Estimates from a network trained on simulations for real and hypothetical materials (not first-principles results)

At the ML-r2SCAN shifted to the HSE06 gap level, SnTlF<sub>7</sub> (P2<sub>1</sub>/c, no. 14) shows an index of refraction at 589 nm of 1.61.
According to ML-r2SCAN shifted to the HSE06 gap, AgPSe (Pnma, no. 62) has an index of refraction at 589 nm of 3.26.
At the ML-r2SCAN shifted to the HSE06 gap level, BiCd<sub>2</sub>AcCl<sub>3</sub>O<sub>3</sub> (R3, no. 146) shows an index of refraction at 589 nm of 2.16.
According to ML-r2SCAN+rVV10 shifted to the HSE06 gap, InSbS (I-4c2, no. 120) has an index of refraction at 589 nm of 3.69.